Machine-learning estimates, not calculations

MoP(10-10)/tetragonal MoO2(100) junction by ML-r2SCAN+rVV10 -> work of separation 1.04 J/m²